* Ca₃Zn₂(HPO₄)₂(PO₄)₂·4H₂O (#2): ML-r²SCAN conduction-band effective mass 0.5 m₀
* strontium lutetium oxide (SrLu₂O₄) (#227): ML-r²SCAN electronic part of the relative permittivity (ε_el) 3.6
* amorphous Bi89Nb11 oxide: ML-r2SCAN+rVV10 (remark: a learned potential made the glass) energy of formation -1.5 eV per atom
* In0.5625Al0.25Ga0.1875As/In0.3125Ga0.6875P on In0.3125Al0.6875P(001): ML-HSE06+SOC (remark: this method failed a lab check) conduction band offset E_c(In₀.₃₁₂₅Ga₀.₆₈₇₅P) − E_c(In₀.₅₆₂₅Al₀.₂₅Ga₀.₁₈₇₅As) 0.4 eV
* Ba₃CaO₄ (#31), (101) surface plane: ML-r²SCAN ionization potential 2.9 eV
* Ti3ReRh2 (P4/mmm), (001) surface: an ML model of the study of adsorption in HSE06 (starting from r2SCAN's structures) HSE06 adsorption energy of OH -1.9 eV
* Te₅Th₄ (#166), (022̄1) surface plane: ML-r²SCAN surface energy per unit area 0.5 J m⁻²
* bromine pentafluoride (BrF₅) (#63): ML-HSE predicted bandgap 5.4 eV